None of the values below was calculated or measured; each is a machine-learned estimate of what the named method would yield. Some random noise has been added.

For the segregation energy per dopant atom of Sb at a site normally held by Si located at the Si(001)/Co boundary (remark: an idealized interface), ML-r2SCAN yields -0.8 eV.
If ML-r2SCAN is used for the Ni interstitial in the interfacial region of Mg2La/Si(111) (remark: an idealized interface), the resulting interfacial segregation energy is -1.51 eV.
For the binding energy (neutral pair relative to its separate neutral parts, positive if bound) for the Pd interstitial in the first coordination shell of Cl at a site normally held by P in zinc-blende GaP, the ML-HSE06 value is 1.0 eV.
[ML-HSE06] The defect-pair binding energy (all species neutral, positive for attraction) for the first-neighbour pair formed by the Ti_i defect and an interstitial H atom in hexagonal La2O3 is 1.6 eV.
The short answer is that the ML-r2SCAN bulk-to-interface transfer energy (dopant energy at the best interface site minus that in the semiconductor) for Se on the Si sublattice at the interface between Pt and Si(111) (remark: an idealized interface) is about -1.79 eV.
For the As-on-Ge substitution at the C49-TiSi2 (C49)/Ge(001) interface (remark: an idealized interface), we find the ML-r2SCAN segregation energy per atom (most stable interface position minus a position inside the semiconductor) to be -1.33 eV.
The ML-r2SCAN interface segregation energy for substitutional Se on the Si site at the interface of Hf on SiGe(001) (remark: an idealized interface) is about -3.2 eV.
Note that the ML-HSE06 complex binding energy (sum of the two neutral formation energies minus that of the neutral pair) for a single W interstitial and interstitial F in adjacent positions in the monoclinic ZrO2 lattice is 4.2 eV.
Turning to a single Sn atom replacing Ge at the interface that Ge(001) forms with Pd (remark: an idealized interface), the ML-r2SCAN interfacial dopant segregation energy amounts to -0.45 eV.
Note on Cu at an interstitial site at the junction of Re and Si(110) (remark: an idealized interface): segregation energy (final minus initial energy as the dopant leaves the semiconductor interior for the best interface site) with ML-r2SCAN is -1.3 eV.
Based on ML-HSE06, the binding energy (neutral pair relative to its separate neutral parts, positive if bound) for the nearest-neighbour configuration of C substituting for O and one S atom in an interstitial position in Sc2O3 is estimated at about 3.0 eV.
The ML-r2SCAN value of the interfacial work of separation for RuAl(110) in contact with WC-ended ζ-Fe2N-type W2C(110) across an interface containing C at a dose of 1.1e15 cm^-2 (remark: not checked against measurements) is 3.1 J/m2.
At the ML-r2SCAN+rVV10 level, the relaxed work of separation for the Sb(0001)/KCl(001) (rock salt structure) junction incorporating an amount of S equivalent to 0.83 ML (remark: this method failed a lab check: a work of adhesion's change between two substrates) is about 0.28 J/m2.
The short answer is that the ML-HSE06 association energy (energy released on pairing, with all species neutral) for substitutional Sc on the Ga site as a nearest neighbour of W substituting for Ga in wurtzite GaN is 0.78 eV.
Next is an extra B atom on the monolayer paired with Zr substituting for Te at nearest-neighbour distance in monolayer MoTe2, where ML-HSE06 puts the binding energy (separated minus paired, all defects neutral) at about 2.1 eV.
